{"formula": "AlTe", "sg": "P63/mmc", "case": "at 300 K", "xc": "ML-r2SCAN+rVV10", "thermal-conductivity-weighted median phonon lifetime [ps]": 45}
{"formula": "Li2GeOS2", "sg": "Cmc21", "case": "temp. 300 K", "xc": "ML-r2SCAN", "CV [MJ/(m³ K)]": 2.00}
{"formula": "LaS2Rh2", "sg": "I4/mmm", "xc": "ML-r2SCAN", "mean imaginary part of the interband dielectric function from 800 to 2500 nm": 18.0}
{"formula": "NaGa(SO3)2", "sg": "Pnma", "xc": "ML-r2SCAN shifted to the HSE06 gap", "reciprocal dispersive power": 46.8}